Estimates from a network trained on simulations for known or invented materials

We ran ML-r2SCAN meta-GGA on the a-HfO2–crystalline IrZrC2 interface, with 7 O/nm² at the interface (remark: a learned potential made the glass; this method failed a lab check) and found that its effective work function is 4.19 eV.

We ran ML-r2SCAN meta-GGA on the a-HfO2–Zr3Pt interface, with 2 O/nm² at the interface (remark: a learned potential made the glass; this method failed a lab check) and found that its effective work function is 3.55 eV.

We ran ML-r2SCAN meta-GGA on Tc3Cr on amorphous ZrO2 (remark: a learned potential made the glass; this method failed a lab check) and found that its effective work function is 4.17 eV.

We ran ML-r2SCAN meta-GGA on crystalline TaZr on amorphous HfO2 (remark: a learned potential made the glass; this method failed a lab check) and found that its effective work function is 3.60 eV.

We ran ML-r2SCAN meta-GGA on the a-HfSiO4–largely disordered BeZr interface, with 2 O/nm² at the interface (remark: a learned potential made the glass; this method failed a lab check) and found that its effective work function is 3.84 eV.

When the a-SiO2–MnBi interface is calculated with ML-r2SCAN meta-GGA (remark: a learned potential made the glass; this method failed a lab check), the effective work function is 4.19 eV.

When crystalline MoScC2 on amorphous ZrO2 is calculated with ML-r2SCAN meta-GGA (remark: a learned potential made the glass; this method failed a lab check), the effective work function is 4.02 eV.

We ran ML-r2SCAN meta-GGA on the a-ZrO2–Fe3Ni interface (remark: a learned potential made the glass; this method failed a lab check) and found that its effective work function is 4.29 eV.

We ran ML-r2SCAN meta-GGA on crystalline V3Ru on amorphous ZrO2 (remark: a learned potential made the glass; this method failed a lab check) and found that its effective work function is 3.87 eV.

We ran ML-r2SCAN meta-GGA on the a-SiO2–GaV interface (remark: a learned potential made the glass; this method failed a lab check) and found that its effective work function is 4.34 eV.

When the a-HfSiO4–Hf3Ru interface is calculated with ML-r2SCAN meta-GGA (remark: a learned potential made the glass; this method failed a lab check), the effective work function is 3.92 eV.

We ran ML-r2SCAN meta-GGA on the a-HfSiO4–ReTi interface (remark: a learned potential made the glass; this method failed a lab check) and found that its effective work function is 4.01 eV.

When the a-Al2O3–crystalline Lu interface is calculated with ML-r2SCAN meta-GGA (remark: a learned potential made the glass; this method failed a lab check), the effective work function is 3.32 eV.

We ran ML-r2SCAN meta-GGA on BaMo on amorphous ZrO2 (remark: a learned potential made the glass; this method failed a lab check) and found that its effective work function is 3.56 eV.

We ran ML-r2SCAN meta-GGA on largely disordered LaRu on amorphous HfO2 (remark: a learned potential made the glass; this method failed a lab check) and found that its effective work function is 3.37 eV.

We ran ML-r2SCAN meta-GGA on crystalline W3YN4 on amorphous ZrO2 (remark: a learned potential made the glass; this method failed a lab check) and found that its effective work function is 3.80 eV.